Machine-learning estimates, not calculations

Within ML-estimated HSE06, As on the C site paired with a C vacancy in charge state -1 in SiC (space group F-43m) (3C) is found to have a migration energy of 4.25 eV.
Sb hopping via vacancies in MgO (space group Fm-3m) (rock-salt, on Mg's site, paired with a vacancy of Mg, charge -1) was studied in ML-estimated r2SCAN, where its migration barrier equals 2.76 eV.
The 0 state of Si in interstitial configuration in rutile SnO2 was studied in ML-HSE06, where its diffusion barrier equals 0.79 eV.
Within ML-HSE06, the 0 state of mobile interstitial Cr in BAs (space group F-43m) (zinc-blende) is found to have a migration barrier of 2.31 eV.
Within ML-estimated HSE06, substitutional N on the O sublattice diffusing with a O vacancy carrying total charge +1 in monoclinic HfO2 is found to have an activation energy for migration of 2.3 eV.
Zr on N moving with a neighbouring V_N in TiN (space group Fm-3m) (rock-salt) was studied in surrogate r2SCAN, where its energy barrier for diffusion (excluding formation) equals 3.74 eV.
Diffusing Ru interstitials, q = +4 in BeO (space group P63mc) (wurtzite) was studied in ML-HSE06, where its migration enthalpy equals 2.86 eV.
Within ML-r2SCAN, diffusing Ge interstitials in the 0 charge state in WS2 (bulk 2H) is found to have a migration enthalpy of 0.93 eV.
Br_N with a neighbouring V_N with charge +3 in BN (space group P63/mmc) (hexagonal) was studied in estimated r2SCAN, where its migration barrier equals 5.26 eV.
Within estimated r2SCAN, Re substituting Ge and migrating via a Ge vacancy with charge -1 in Ge (diamond-cubic) is found to have a migration barrier of 1.71 eV.
Within ML-predicted HSE06, the Ge interstitial in charge state +2 in ZrO2 (tetragonal) is found to have a migration barrier of 1.9 eV.
Within ML-r2SCAN, the -1 state of interstitial N atoms in Al2O3 (corundum) is found to have an activation energy for migration of 1.86 eV.